Properties predicted by machine learning for materials that may not exist

| Compound | Symmetry | Case | Functional | Ionisation energy [eV] |
|---|---|---|---|---|
| Mg3Fe4V6O24 | P-1 | (010) surface, from the bulk band edges | ML-hybrid DFT (HSE06) | 8.37 |
| CaNi2F6 | P-31m | (0001) surface, from the bulk band edges | ML-hybrid DFT (HSE06) | 8.56 |
| RhP2 | #15 | (001) slab, from the bulk band edges | ML-hybrid DFT (HSE06) | 5.41 |
| La2FeN3 | P-1 | (001) surface, from the bulk band edges | ML-hybrid DFT (HSE06) | 3.70 |
| CaCr2O7 | P21 | (10-1) surface, from the bulk band edges | ML-DFT (r2SCAN) | 8.65 |
| Co2PtO4 | #130 | (001) slab, from the bulk band edges | ML-DFT (r2SCAN) | 5.38 |
| Ag5(NO4)Te | #129 | (101) slab, from the bulk band edges | ML-DFT (r2SCAN) | 5.31 |
| MgO | #186 | (11-20) slab, from the bulk band edges | ML-hybrid DFT (HSE06) | 6.68 |
| LiIrPbH6 | #216 | (110) slab, from the bulk band edges | ML-hybrid DFT (HSE06) | 5.88 |
| BeInSiN3 | Cc | (010) surface, from the bulk band edges | ML-DFT (r2SCAN) | 5.72 |
| Mo2O2(O2) | C2/m | (20-1) surface, from the bulk band edges | ML-hybrid DFT (HSE06) | 5.88 |
| B2IrO5 | #63 | (100) slab, from the bulk band edges | ML-DFT (r2SCAN) | 6.44 |